Machine-learning estimates, not calculations

| formula | functional | remark | work of separation [J m⁻²] |
|---|---|---|---|
| tetragonal BAsO$_4$(100) on a β-BeO$_2$H$_2$(001) substrate | ML-estimated r2SCAN+rVV10 | - | 0.69 |
| cubic NdSe(100) on a cubic BaO(100) substrate | ML-estimated r2SCAN+rVV10 | this method failed a lab check: work of separation | 0.79 |
| cubic ZnS(110) on a rhombohedral RbErO$_2$(10$\bar{1}$4) substrate | ML-estimated r2SCAN+rVV10 | - | 0.7 |
| anti-Ruddlesden-Popper Na$_4$OI$_2$(001) on a trigonal Er$_2$O$_2$Se(0001) substrate | ML-estimated r2SCAN+rVV10 | - | 0.26 |
| trigonal MgI$_2$(0001) on a SiO$_2$(101) [P4$_1$2$_1$2] substrate | ML-estimated r2SCAN+rVV10 | - | 0.41 |
| body-centered cubic Li(110) on an ilmenite-type CaSnO$_3$(0001) substrate | ML-estimated r2SCAN+rVV10 | this method failed a lab check: work of separation | 1.16 |
| tetragonal La$_2$O$_2$Te(103) on a rhombohedral RbHoS$_2$(10$\bar{1}$4) substrate | ML-estimated r2SCAN+rVV10 | - | 1 |
| orthorhombic Ru$_4$Si$_3$(001) on an orthorhombic Ca$_3$SiO(100) substrate | ML-estimated r2SCAN+rVV10 | this method failed a lab check: work of separation | 2.07 |
| P4/nmm ZrSiSe(001) on Fm-3m ErAs(100) | ML-estimated r2SCAN+rVV10 | - | 0.57 |
| cubic TiIr$_3$(100) on a rhombohedral RbTmS$_2$(10$\bar{1}$1) substrate | ML-estimated r2SCAN+rVV10 | this method failed a lab check: work of separation | 1.6 |
| orthorhombic FeP$_2$(101) on a B1 LiF(100) substrate | ML-estimated r2SCAN+rVV10 | - | 0.36 |
| orthorhombic Y$_4$C$_5$(100) on an orthorhombic AgCu$_2$PS$_4$(010) substrate | ML-estimated r2SCAN+rVV10 | this method failed a lab check: work of separation | 1.67 |
| hexagonal SrPd$_5$(10$\bar{1}$0) on a tetragonal TaRu(111) substrate | ML-estimated r2SCAN+rVV10 | - | 4.89 |
| TiSi$_2$(010) [Cmcm] on a cubic CsPbF$_3$(100) substrate | ML-estimated r2SCAN+rVV10 | this method failed a lab check: work of separation | 1.46 |
| P42/mnm CrO2(100) on Fm-3m PbS(110) | ML-estimated r2SCAN+rVV10 | this method failed a lab check: work of separation | 1.12 |
| trigonal HfTe$_2$(0001) on a tetragonal Bi$_2$O$_2$Te(101) substrate | ML-estimated r2SCAN+rVV10 | this method failed a lab check: work of separation | 0.33 |
| hexagonal Ta$_4$AlC$_3$(0001) on a monoclinic Ga$_4$GeO$_8$(201) substrate | ML-estimated r2SCAN+rVV10 | this method failed a lab check: work of separation | 3.24 |
| cubic Laves phase LuIr$_2$(100) on a rhombohedral BiAlO$_3$(11$\bar{2}$0) substrate | ML-estimated r2SCAN+rVV10 | this method failed a lab check: work of separation | 3.56 |
| CuAu(101) deposited on BeO(11$\bar{2}$0) | ML-estimated r2SCAN+rVV10 | this method failed a lab check: a work of adhesion's change between two substrates | 0.65 |
| fcc Cu(111) on a cubic Ir(110) substrate | ML-estimated r2SCAN+rVV10 | - | 4.32 |
| Mg(0001) deposited on anatase-structured TiO$_2$(101) | ML-estimated r2SCAN+rVV10 | this method failed a lab check: a work of adhesion's change between two substrates | 1.15 |
| orthorhombic Na$_2$PtO$_2$(010) on an orthorhombic Sr$_2$Nb$_2$O$_7$(010) substrate | ML-estimated r2SCAN+rVV10 | - | 0.81 |
| P-3m1 Ge2As2Te5(0001) on P63/mmc SrCuAs(0001) | ML-estimated r2SCAN+rVV10 | - | 0.94 |
| hexagonal Pt$_2$Ge(10$\bar{1}$0) on an orthorhombic Pd$_7$Se$_4$(010) substrate | ML-estimated r2SCAN+rVV10 | - | 2.65 |
| rhombohedral perovskite LaCuO$_3$(10$\bar{1}$4) on a hexagonal HfB$_2$(10$\bar{1}$1) substrate | ML-estimated r2SCAN+rVV10 | - | 4.1 |
| cubic TiRu(110) on a cubic LaMg$_2$(100) substrate | ML-estimated r2SCAN+rVV10 | - | 2.71 |
| In(101) deposited on Si-terminated CoSi(111) | ML-estimated r2SCAN+rVV10 | this method has passed no lab check, and failed one on pairs that react | 2.21 |
| β-Co(100) on a cubic ZrO$_2$(110) substrate | ML-estimated r2SCAN+rVV10 | this method failed a lab check: work of separation | 1.68 |
| monoclinic MoO$_2$(100) on a D019 Ti$_3$Al(10$\bar{1}$0) substrate | ML-estimated r2SCAN+rVV10 | - | 3.93 |
| orthorhombic Cr$_3$C$_2$(001) on a cubic K$_2$SiF$_6$(111) substrate | ML-estimated r2SCAN+rVV10 | this method failed a lab check: work of separation | 0.32 |
| L12-ordered CuAu$_3$(111) on a cubic SrTl(111) substrate | ML-estimated r2SCAN+rVV10 | - | 1.96 |
| Cmc21 WP2(021) on Pnma ZrGe(010) | ML-estimated r2SCAN+rVV10 | - | 2.28 |